Surrogate-model predictions for known or invented materials.

melt-quenched amorphous Si-Ta-Al-O-N (cation ratio Si:Ta:Al = 59:36:5, N/(N+O) = 0.32) by ML-r²SCAN (remark: a learned potential made the glass) → estimated band gap (tail states included) 2.5 eV
melt-quenched amorphous silicon aluminum oxide (Al/(Si+Al) = 0.19) by ML-r²SCAN (remark: a learned potential made the glass) → estimated band gap (tail states included) 5.0 eV
amorphous Cu54Mg42Sc4 oxynitride with 27% N by ML-HSE (remark: a learned potential made the glass) → estimated band gap (tail states included) 3.1 eV
melt-quenched amorphous silicon lanthanum scandium strontium oxide (La/(Si+La+Sc+Sr) = 0.05, Sc/(Si+La+Sc+Sr) = 0.05, Sr/(Si+La+Sc+Sr) = 0.03) by ML-HSE (remark: a learned potential made the glass) → estimated band gap (tail states included) 5.9 eV